Estimates, from a fitted model

For each compound: ML-estimated melting temperature T_m [kelvins]; ML-estimated enthalpy of formation ΔH_f [eV/at.]; ML-estimated bulk modulus [gigapascals]; ML-estimated CTE [10⁻⁶/K]; ML-estimated thermal conductivity [W/(cm K)]
CaY2Se4 | 1800 -2.2 58 11 0.0204
Eu2ZnTe3 | 1400 -1.5 36 14 0.0104
S7Mg2 | 810 -0.77 32 15 0.0255
tetragonal Cs9BiTe6 (I4/mcm, #140) | 970 -1.1 13 33 0.00431
Ca3Nb2P4Se20 | 1000 -0.73 28 16 0.0102
Er2S17 | 630 -0.61 17 22 0.0149
NdYO3 | 2500 -3.8 150 9 0.0253
Ta0.8W0.2 | 3000 -0.04 220 6.4 0.458
Nb2Tl3CuO12 | 1400 -1.6 110 7.2 0.0225
NbTcHPd | 1500 -0.28 220 9 0.205
DyW3 | 2600 0.10 200 6.3 0.271
Zr3AgAsSe5S3 | 1300 -1.1 49 11 0.0094
RuZn | 1600 -0.07 190 11 0.51
SmFe2Os2 | 1900 -0.09 180 9 0.099
S0.5O0.5 | 290 -0.9 9 31 0.0433
Dy26Rh8Sn9 | 1500 -0.8 71 12 0.0317